formula & space group & functional & shear modulus μ [GPa] \\
\hline
tetragonal BaMg4Pd2 intermetallic & P4_2/mnm & ML-r²SCAN & 21.0 \\